Surrogate-model predictions

Formula & Functional & Work of separation per unit area [J/m2] \\
\hline
PtGe$_2$(101)/NiSi$_2$(111) interface & ML-r2SCAN+rVV10 & 2.1 \\